Predictions of a model fitted to DFT for real and hypothetical materials.

formula & space group & theory & r2SCAN gap with the coupling [eV] \\
\hline
Cs$_2$B$_4$O$_7$ & P$\bar{1}$ & ML-r2SCAN with spin–orbit coupling & 5.3 \\